# ML estimates for real and hypothetical materials

an ML model of a learned potential predicts that amorphous Ge–Sb–Te (17 at.% Ge, 23 at.% Sb and 60 at.% Te) has a density of 5.84 g/cm³.
an ML model of a learned potential predicts that amorphous Ga–Ge–Te–S (5 at.% Ga, 12 at.% Ge, 48 at.% Te and 35 at.% S) has a density of 4.44 g/cm³.
an ML model of a learned potential gives amorphous Cu82Mg18 oxide a density of 3.95 g/cm³.
an ML model of a learned potential gives amorphous Si–Te–S (29 at.% Si, 52 at.% Te and 19 at.% S) a density of 3.71 g/cm³.
an ML model of a learned potential gives amorphous Ge–As–Se–S (18 at.% Ge, 37 at.% As, 26 at.% Se and 19 at.% S) a density of 3.90 g/cm³.
an ML model of a learned potential gives amorphous Si–Se–S (23 at.% Si, 55 at.% Se and 22 at.% S) a density of 2.89 g/cm³.
an ML model of a learned potential gives amorphous Si–As–Se (27 at.% Si, 15 at.% As and 58 at.% Se) a density of 3.29 g/cm³.
an ML model of a learned potential gives amorphous SiTaYON (15 at.% Si, 10.6 at.% Ta, 8.5 at.% Y, 59.3 at.% O and 6.6 at.% N) a density of 4.89 g/cm³.
an ML model of a learned potential gives amorphous Ga–Ge–As–Te–S (16 at.% Ga, 15 at.% Ge, 12 at.% As, 36 at.% Te and 21 at.% S) a density of 4.69 g/cm³.
an ML model of a learned potential predicts that amorphous Si79Sc14Ta7 oxide has a density of 2.68 g/cm³.
an ML model of a learned potential predicts that amorphous Si–As–Te (15 at.% Si, 16 at.% As and 69 at.% Te) has a density of 4.98 g/cm³.
an ML model of a learned potential gives amorphous Si65La32Ti3 oxide a density of 3.66 g/cm³.
an ML model of a learned potential predicts that amorphous aluminum silicon strontium oxide (Si/(Al+Si+Sr) = 0.24, Sr/(Al+Si+Sr) = 0.17) has a density of 3.01 g/cm³.
an ML model of a learned potential predicts that amorphous AlSiYON (15.1 at.% Al, 14.4 at.% Si, 8.3 at.% Y, 58.4 at.% O and 3.7 at.% N) has a density of 3.25 g/cm³.
an ML model of a learned potential predicts that amorphous Y55As24Sr21 oxide has a density of 4.64 g/cm³.
an ML model of a learned potential predicts that amorphous As25Ga10Se65 has a density of 4.35 g/cm³.
an ML model of a learned potential predicts that amorphous Si92La8 oxynitride with 16% N has a density of 2.73 g/cm³.
an ML model of a learned potential predicts that amorphous S23Ge11Sb7Se59 has a density of 3.80 g/cm³.
an ML model of a learned potential predicts that amorphous Ga81Sc19 oxide has a density of 4.21 g/cm³.
an ML model of a learned potential predicts that amorphous Ta41Si37La22 oxynitride with 20% N has a density of 5.79 g/cm³.
an ML model of a learned potential predicts that amorphous silicon lanthanum aluminum oxide (La/(Si+La+Al) = 0.27, Al/(Si+La+Al) = 0.03) has a density of 3.40 g/cm³.
an ML model of a learned potential gives amorphous SiYON (32.6 at.% Si, 5.7 at.% Y, 37.6 at.% O and 24.1 at.% N) a density of 3.05 g/cm³.
an ML model of a learned potential gives amorphous Ge25As20Se28Te27 a density of 4.72 g/cm³.
an ML model of a learned potential predicts that amorphous silicon scandium oxide (Sc/(Si+Sc) = 0.12) has a density of 2.29 g/cm³.